Calculated results with some random noise added

* GaN, gallium–nitrogen divacancy: approximate hybrid DFT (HSE06) E_bind (neutral pair from neutral constituents, > 0 is attractive) 3.31 eV
* InP, Be substituting for In complexed with Cd substituting for In: approximate hybrid DFT (HSE06) (remark: the host may rearrange around Be_In–Cd_In(0)) E_bind (neutral pair from neutral constituents, > 0 is attractive) 0.38 eV